Crystal, Space group, Case, Method, Remark, Result
orthorhombic BeZn7CuIr5, Immm, -, ML-r2SCAN meta-GGA, -, shear modulus of elasticity 77 GPa
amorphous Se0.75Te0.16Si0.09, -, -, ML-r²SCAN+D3, a learned potential made the glass, ΔEf -0.05 eV/atom
tetragonal Sr2LaO3, P4/nmm, -, ML-HSE06 hybrid DFT, -, predicted band-gap energy 0.00 eV
monoclinic Ba2MgSeO6(111) surface, Cc, from the bulk band edges, ML-r2SCAN meta-GGA, -, valence band maximum below the vacuum level 4.58 eV
orthorhombic SrMn3(AsO4)3, Imma, -, ML-r²SCAN+U and PBEsol+U, -, static εr 11.7
CaHf4N6, Cmcm, interstitial N, ML-r²SCAN with HSE06 band edges, further charges may be stable, trap level Et − Ev (0/-) 1.09 eV
Y2C/AlGaSb2(110), -, -, ML-r²SCAN with HSE06 band edges, this method failed a lab check, Ec − EF at the interface 0.28 eV
rhombohedral Co4Si7, R-3m, -, ML-r2SCAN meta-GGA, -, B0 202 GPa
monoclinic SmDy6YO13, P2_1, temperature: 300, ML-r2SCAN meta-GGA, -, "isotope-pure κph at T = 300 K, averaged over directions (BTE, r2SCAN) 4.6 W/(m·K)"
orthorhombic Mg2HgO3, Pbcn, -, "ML-r²SCAN+U+rVV10, with HSE06's ε∞", -, static εr 10.3
PbGeO3/PbZrO3 interface on GdScO3(001), -, -, an ML model of a dielectric-dependent hybrid with spin–orbit coupling, this method failed a lab check, valence band step from PbZrO3 to PbGeO3 -0.10 eV
amorphous Ta72Si28 oxide, -, -, ML-r2SCAN meta-GGA, a learned potential made the glass, predicted band gap (tail states included) 3.78 eV
monoclinic Ca3Ag2Ga4, C2/m, "neutral Ga monovacancy, gallium-rich environment", ML-r2SCAN meta-GGA, -, formation energy 1.49 eV
amorphous Si0.57Y0.39Ti0.04O1.8, -, -, ML-HSE06 hybrid DFT, a learned potential made the glass, predicted band gap (tail states included) 5.02 eV
hexagonal ordered K0.75Rb0.25F, P6_1, -, ML-HSE06 hybrid DFT, -, predicted band-gap energy 7.85 eV
In0.3125Al0.25Ga0.4375As/MgS interface on In0.25Ga0.75P(001), -, -, ML-HSE06 with spin–orbit coupling, this method failed a lab check, conduction band step from In0.3125Al0.25Ga0.4375As to MgS 0.41 eV